Values estimated by a neural network for possibly hypothetical materials.

crystal  symmetry  method  remark  result
LaPoCl  C2/c  ML-r2SCAN and r2SCAN+rVV10  -  electronic permittivity 7.44
Ga$_{0.75}$In$_{0.25}$Sb/In$_{0.25}$Al$_{0.75}$As$_{0.375}$Sb$_{0.625}$ heterostructure on a (001) InAs substrate  -  ML-HSE06+SOC  this method failed a lab check  electron barrier from the first layer into the second 0.43 eV
monoclinic B$_7$H$_{23}$C$_3$N$_5$  P2$_1$/c  ML-r2SCAN+rVV10  -  electron effective mass 4.0 electron masses
(010) orthorhombic BBiOS$_2$ surface  Pmn2$_1$  ML-r2SCAN+D4  -  ionization energy 5.95 eV